crystal & symmetry & method & remark & top zone-centre optical mode [cm⁻¹] \\
\hline
ScZrNbO6 (scandium zirconium niobium oxide) & P312, No. 149 & ML-PBE0 & without LO-TO splitting & 765 \\
Cs4NaTa5O15 (cesium sodium tantalum oxide) & Pmm2, No. 25 & ML-r²SCANh & without LO-TO splitting & 893 \\
epsilon-thulium(III) sulfide & - & ML-r2SCAN & without LO-TO splitting & 336 \\
AlGa4Ag8B3O16 & P-3m1, No. 164 & ML-r2SCAN & without LO-TO splitting & 1051 \\
In6As3PO16 & Cm, No. 8 & ML-r2SCAN & without LO-TO splitting & 990 \\
Ca3Al14Zn15Sb29 (calcium aluminum zinc antimonide) & Pnma, No. 62 & ML-r²SCAN+rVV10 & without LO-TO splitting & 328 \\
Li3Gd4Ti3Nb3O21 & Pnma & ML-r2SCAN & without LO-TO splitting & 902 \\
GdYPb2O7 (gadolinium yttrium lead oxide) & Fd-3m, No. 227 & ML-HSE06 & without LO-TO splitting & 654 \\
cadmium metasilicate & R-3, No. 148 & ML-r2SCAN & without LO-TO splitting & 788 \\
Ba6Hf5NbO17N & P2_1, No. 4 & ML-r2SCAN & without LO-TO splitting & 852 \\
antimony trioxide & P-42_1c, No. 114 & ML-r2SCAN & without LO-TO splitting & 740 \\
RhGa2 intermetallic & Cmmm, No. 65 & ML-r2SCAN & without LO-TO splitting & 263 \\
W3MoSe2O6 & P3m1, No. 156 & ML-r²SCAN+rVV10 & without LO-TO splitting & 714 \\
ScNb2O6 (scandium niobium oxide) & P4_2/mnm, No. 136 & ML-r²SCAN+U & without LO-TO splitting & 792 \\
Li3V5O10 (lithium vanadium oxide) & P-1, No. 2 & ML-PBEsol+U & without LO-TO splitting & 683 \\
ScKr2F7 & P4mm & ML-r2SCAN & without LO-TO splitting & 623 \\
Rb2Al2Zr3O10·2H2O & Fdd2, No. 43 & ML-r2SCAN & without LO-TO splitting & 3775 \\
Ba2Ti2PtS8 (barium titanium platinum sulfide) & P2_1/c, No. 14 & ML-r²SCAN0 & without LO-TO splitting & 472 \\
Sr3La3Al6Ru4 intermetallic & I2_12_12_1, No. 24 & ML-r2SCAN & without LO-TO splitting & 344 \\
Sr4GeSiB4O14 & P1 & ML-r2SCAN & without LO-TO splitting & 1315 \\
ZnMn(CO3)2 & R-3 & ML-r²SCAN+U & without LO-TO splitting & 1416 \\
Ca3Sn2O7 (calcium tin oxide) & Cmc2_1, No. 36 & ML-r²SCANh & without LO-TO splitting & 730 \\
RaCdGeS4 & Ama2, No. 40 & ML-r²SCAN+rVV10 & without LO-TO splitting & 408 \\
GdAlMoN12 & C2/m & ML-r²SCANh & without LO-TO splitting & 2236 \\